Task: estimate the ML-r²SCAN+rVV10 result for MoO6Pb3 [C2/c].
Answer: hole effective mass 2.19 m_0

Q: What does ML-r2SCAN give for a largely disordered CaSr/amorphous Al2O3 stack (remark: a learned potential made the glass)?
A: The work of adhesion Wad for rigid separation is 3.07 J/m².